Machine-learning estimates, not calculations

monoclinic ZrO2 (P21/c), Na_Zr-W_Zr complex
functional: ML-predicted HSE06
remark: shallow levels aren't counted
+2/+1 thermodynamic level below the CBM: 5.01 eV

C (Fd-3m), Sn_C-O_i complex
functional: ML-estimated HSE06
remark: shallow levels aren't counted
+1/0 transition level relative to the CBM (downward): 4.81 eV

beta-Ga2O3 (C2/m), nearest-neighbor pair of a tellurium atom occupying an oxygen site and calcium in place of one gallium atom
functional: estimated HSE06
remark: shallow levels aren't counted
charge transition level (+1/-1) below the conduction band minimum: 1.99 eV

4H-carborundum, defect pair of a vanadium interstitial and P replacing Si
functional: surrogate hybrid DFT (HSE06)
remark: shallow levels aren't counted
transition level below conduction band (+3/+2): 2.34 eV

bulk 2H-WS2, nearest-neighbor pair of substitutional Li on the W sublattice and a Ca atom occupying a W site
functional: estimated HSE06
remark: shallow levels aren't counted
-1/-2 transition level relative to the CBM (downward): 0.56 eV

θ-Al2O3 (C2/m), single Ga atom replacing Al as a nearest neighbour of one Cl atom in an interstitial position
functional: estimated HSE06
remark: shallow levels aren't counted
ε(0/-1) measured down from the conduction band edge: 2.67 eV

hexagonal La2O3, Zr_La-Cr_i complex
functional: ML-HSE06
remark: shallow levels aren't counted
+5/+4 level below the conduction band minimum: 3.93 eV

α-quartz SiO2, Li interstitial adjacent to the Al_Si substitutional defect
functional: estimated HSE06
remark: shallow levels aren't counted
0/-2 level below the conduction band minimum: 0.24 eV